Machine-learning estimates, not calculations

| crystal | functional | remark | work of separation [J/m²] |
|---|---|---|---|
| film of BaMoO₃(110) on Co₂FeAl(110) | surrogate r2SCAN+rVV10 | - | 1.9 |
| P6/mmm YCu5(0001) on Pa-3 PdAs2(111) | surrogate r2SCAN+rVV10 | - | 2.93 |
| film of TiRu(110) on LaLuO₃(111) | surrogate r2SCAN+rVV10 | this method failed a lab check: work of separation | 1.85 |
| film of Pt₃Ge₂(100) on V₂AlC(0001) | surrogate r2SCAN+rVV10 | - | 4.45 |